## ScPd2Ga on ZnO(10-10)
ML-r2SCAN results
γ_int: -1.85 J m⁻²

## Ge(110) with a V3Ir overlayer
ML-r2SCAN results
γ_int: 1.15 J m⁻²

## β-Ga2O3(100) with a LaPb3 overlayer
ML-r2SCAN results
γ_int: -2.09 J m⁻²

## GaN(10-10) with a TaC overlayer
ML-r2SCAN results
γ_int: 1.53 J m⁻²

## AlP(001) with a Pd2As overlayer
ML-r2SCAN results
γ_int: 0.54 J m⁻²

## ZnTe(110) with a PdGe overlayer
ML-r2SCAN results
γ_int: 0.90 J m⁻²

## AlGaN2(0001) with a Ti5Si3 overlayer
ML-r2SCAN results
γ_int: 0.30 J m⁻²

## β-Ga2O3(001) with a HfW2 overlayer
ML-r2SCAN results
γ_int: -1.77 J m⁻²

## ZnS(110) with a K overlayer
ML-r2SCAN results
γ_int: -1.66 J m⁻²

## V3Si on InGaP2(001)
ML-r2SCAN results
γ_int: 0.23 J m⁻²

## W on In2AsP(001)
ML-r2SCAN results
γ_int: 1.49 J m⁻²

## InGaP2(110) with a Pt3In overlayer
ML-r2SCAN results
γ_int: 0.01 J m⁻²

## diamond(001) with a RhGe overlayer
ML-r2SCAN results
γ_int: 4.25 J m⁻²

## Sc2Pt on β-Ga2O3(-201)
ML-r2SCAN results
γ_int: -4.87 J m⁻²

## β-Ga2O3(-201) with a TiH2 overlayer
ML-r2SCAN results
γ_int: -2.09 J m⁻²

## 4H-SiC(000-1) with a TiS overlayer
ML-r2SCAN results
γ_int: 1.49 J m⁻²

## RuB2 on Si(001), with segregated Sr
ML-r2SCAN results
γ_int: 0.91 J m⁻²

## 3C-SiC(001) with a LaC2 overlayer
ML-r2SCAN results
γ_int: 1.58 J m⁻²

## Si(001) with a Co2Si overlayer, with interfacial Ge
ML-r2SCAN results
γ_int: 0.78 J m⁻²

## N-terminated diamond(001) with a V2Ga5 overlayer
ML-r2SCAN results
γ_int: 2.98 J m⁻²

## GaN(000-1) with a FeCo2Si overlayer
ML-r2SCAN results
γ_int: 2.82 J m⁻²

## CoAl on ZnO(10-10)
ML-r2SCAN results
γ_int: -0.59 J m⁻²

## TiIr3 on c-BN(001)
ML-r2SCAN results
γ_int: 3.83 J m⁻²

## SiGe(001) with a PdSb2 overlayer
ML-r2SCAN results
γ_int: 0.78 J m⁻²